ML-r2SCAN meta-GGA gives Ga4Mg5Sr [P4/mmm] an imaginary part of the dielectric constant due to interband transitions at 0.75 eV of 41.2.